| crystal | space group | theory | remark | result |
|---|---|---|---|---|
| Ce2NiRu(0 1 0) slab | P21/c, #14 | ML-r²SCAN | - | surface energy 1.01 J/m^2 |
| Sr0.5Pb0.5SnO3/lanthanum scandate heterostructure, strained to SrSnO3 (001) | - | an ML model of a dielectric-dependent hybrid with spin–orbit coupling | this method failed a lab check | valence band offset ΔEv (positive if lower in the second layer) 0.50 eV |